TiO₂(110) (brookite structure) with an Al₃Sc(111) overlayer by ML-r2SCAN+rVV10 with HSE06 band edges → Schottky barrier height for electrons 0.25 eV